* rhombohedral AlCdSbTe in R3m, rhombohedral, interstitial hydrogen: an ML model of the study of a defect (r2SCAN, against HSE06's band edges) (remark: further charges may be stable) mid-gap defect formation energy in the most favourable chemical-potential limit 1.8 eV
* TlTaS3 in Pnma, Ti on Ta's site, in the growth that favours it most: ML-r2SCAN with HSE06 band edges (remark: further charges may be stable) formation energy with the Fermi level at midgap 0.4 eV